Estimates, from a fitted model

Each compound, then its ML-estimated static dielectric constant
Bi0.23Y0.77AsO4 [I41/amd] | 13
SrN2Se0.06O5.94 | 5.6
CeSrTeO6 | 13
Li7MgP3 | 11
Ba2CaO7Si2 | 11
BiO8P2Tb | 17
Ho2O8Pt2Zn | 14
Ba4P2O | 39
F10O7Zr6 | 17
HfS4Ti | 71
HoS3Sc [Pnma] | 21
BeGeO3 | 10
CaGe2B2O8 | 8.0
Br4Zr | 6.0
F21FeW3 | 5.9
CsTa0.76Nb0.24O3 [Pbcm] | 32
Li3.12AsO2.4S1.6 | 7.1
Al2Se4Sn | 21
La0.4Sr0.6MnO3 | 28
O6SrZnZr2 | 26
NdO3Y | 22
NaTaZnO4 | 14
B3NdO10Sr4 | 11
As2S7Sn [Pa-3] | 12